Neural-network predictions for real and hypothetical materials (not first-principles results)

ML-r2SCAN run on FrBiF6 (R-3) finished: isotropic average of the lattice thermal conductivity tensor at 300 K without isotopic disorder (phonon Boltzmann equation, r2SCAN meta-GGA) = 0.64 W/(m·K)
ML-r2SCAN run on N impurity in Ti at T = 600 K finished: free energy of solute segregation to grain boundaries = -0.06 eV
ML-r2SCAN+rVV10 with HSE06 band edges run on CuZn(110) in contact with GeO2(0001) (quartz type) finished: n-SBH = 0.50 eV
ML-r2SCAN+rVV10 with HSE06 band edges run on YMg(100)/Na2Se(111) (remark: this method failed a lab check) finished: n-SBH = -0.09 eV